Approximate values from a learned model for real and hypothetical materials (not calculations):

[ML-r2SCAN+rVV10] GdMg2Si4As4IBr5 (space group P1, No. 1): predicted bandgap energy = 1.14 eV